# Surrogate-model predictions for known or invented materials

## HgNiPdF5 in Imma
ML-r2SCAN+U results
remark: without LO-TO splitting
maximum zone-center phonon frequency (no LO-TO splitting): 517 1/cm

## Mo$_2$B(001) on top of WO$_3$(001)
ML-r2SCAN+rVV10 with HSE06 band edges results
remark: this method failed a lab check
n-type barrier height: -0.9 eV

## Ba4Sr6TaAs3N10 in I4/m, C on N's site
ML-HSE06 hybrid DFT results
remark: further charges may be stable
(-/0) level relative to the valence band maximum: 0.8 eV

## GaAs$_{1-x}$P$_x$ (x = 0.5)/In$_{0.125}$Al$_{0.875}$As$_{0.6875}$P$_{0.3125}$ heterojunction, pseudomorphic on GaAs$_{0.125}$P$_{0.875}$(110)
ML-HSE06 + spin-orbit coupling results
remark: this method failed a lab check
conduction-band edge of the second layer above that of the first layer: -0.6 eV

## a-Si$_{0.86}$Zr$_{0.14}$O$_2$
ML-r2SCAN+rVV10 results
remark: a learned potential made the glass
per-atom formation energy: -3.0 eV per atom

## lithium yttrium molybdate (LiYMo$_2$O$_8$) in #2
ML-r2SCAN meta-GGA results
m$_h$*: 6 m₀

## As$_2$Sb$_4$Te$_3$ in #187
ML-r2SCAN+rVV10 results
bulk modulus: 37 GPa

## P-421c Pd4Se(100) on P63mc BeO(11-20)
ML-r2SCAN+rVV10 results
remark: this method failed a lab check
ideal work of separation (W$_{sep}$): 0.9 J/m2

## magnesium germanium arsenide (MgGeAs$_2$) in #122, N substituting for As
an ML model of the study of a defect (r2SCAN+rVV10, against HSE06's band edges) results
remark: further charges may be stable
defect formation energy E$_f$ (E$_F$ at midgap, most favorable chemical potentials): 1.9 eV

## amorphous SiO$_2$/HfO$_2$ gate stack with 3.6×10¹⁴ cations/cm² in its 50% Sn–50% Tl oxide dipole layer
ML-r2SCAN meta-GGA results
remark: a learned potential made the glass; this method failed a lab check; the HfO2 is largely crystalline
change in threshold voltage: -0.65 V

## Fm-3m InTe(100) on P-421m AgYTe2(101)
ML-r2SCAN+rVV10 with HSE06 band edges results
remark: this method failed a lab check
n-type barrier height: 0.7 eV

## fcc cobalt, dilute Te impurity
ML-r2SCAN meta-GGA results
solution energy relative to the elemental solute: 1.4 eV

## P3121 AlPO4(0001) on Fm-3m Na2Se(111)
ML-r2SCAN+rVV10 with HSE06 band edges results
valence-band edge of the film above that of the substrate: -3.1 eV

## Na4Ni5O10 in P-1
ML-r2SCAN+U results
bulk modulus: 116 GPa

## Au$_8$Ce$_7$PaRb$_8$Te$_{24}$ in #1
ML-r2SCAN and r2SCAN+rVV10 results
ε$_∞$: 9

## FeGe$_2$LaSiSr in #69
ML-r2SCAN meta-GGA results
estimated energy gap: 0.0 eV

## a-Al$_2$O$_3$-Y$_2$O$_3$-Ta$_2$O$_5$-SiO$_2$ (19.3 mol% Y$_2$O$_3$, 16.5 mol% SiO$_2$ and 11.9 mol% Ta$_2$O$_5$, balance Al$_2$O$_3$)
ML-r2SCAN meta-GGA results
remark: a learned potential made the glass
ΔE$_{form}$: -3.2 eV per atom

## Bi$_3$S$_6$Si in #2, Bi vacancy
ML-HSE06 hybrid DFT results
remark: further charges may be stable
(-/0) level relative to the valence band maximum: 0.4 eV

## K2Sn6P4O21 in P21
ML-HSE06 hybrid DFT results
ε$_∞$: 3.1

## amorphous Si24Ga19Se57
an ML model of a learned potential results
mass density: 3.8 g/cc

## amorphous Sb26As18S48Se8
ML-r2SCAN+D3 results
remark: a learned potential made the glass
estimated band gap E$_g$ excluding band-tail states: 1.8 eV

## chromia (Cr$_2$O$_3$) in #9, (010) surface plane, from the bulk band edges
ML-r2SCAN+rVV10 results
ionization potential (IP): 5.9 eV

## PtS$_2$(0001)/AgIn$_5$Se$_8$(001)
ML-r2SCAN+rVV10 with HSE06 band edges results
valence-band edge of the film above that of the substrate: 0.0 eV

## zinc metatitanate (ZnTiO$_3$) in #14, (10$\bar{2}$) surface plane, from the bulk band edges
ML-r2SCAN meta-GGA results
ionization potential (IP): 7.2 eV

## Ir$_2$Mg$_2$MnPdY$_3$ in #38, (001) surface plane
ML-r2SCAN meta-GGA results
WF: 3.2 eV

## ZrRhP in Pnma, neutral Rh vacancy, Rh-rich
ML-r2SCAN meta-GGA results
defect formation enthalpy ΔH$_f$: 1.9 eV

## SrBa2Ir2 in I4/mmm
ML-r2SCAN meta-GGA results
free-carrier plasma frequency: 1.8 eV

## lanthanum (La) in #194, dilute As impurity
ML-r2SCAN meta-GGA results
solution energy relative to the elemental solute: -2.4 eV

## amorphous Si85Sr9Al3Y3 oxide
ML-r2SCAN meta-GGA results
remark: a learned potential made the glass
ΔE$_{form}$: -3.0 eV per atom

## CuGeSi$_2$Sr$_2$ in #69, (010) surface plane
ML-r2SCAN+rVV10 results
surface formation energy: 1.3 J/m2

## Mo$_{57}$Zr$_{26}$B$_{17}$ amorphous alloy
ML-r2SCAN meta-GGA results
remark: a learned potential made the glass; the modulus is about 15% above a fully relaxed glass's
tensile modulus: 141 GPa

## zirconium (Zr) in #194, dilute Mo impurity
ML-r2SCAN meta-GGA results
solution energy relative to the elemental solute: 1.2 eV